Neural-network predictions for known or invented materials (not simulated directly):

Within ML-r2SCAN with HSE06 band edges, an ErSi contact on InAlAs2(001) (remark: this method failed a lab check; 4f levels left out) is found to have a ΦBn of 0.3 eV.

Within ML-r2SCAN on a learned potential's paths, O migration by the vacancy mechanism in GeIr7O16 (Immm) (path: the easiest) is found to have a migration barrier of 2.8 eV.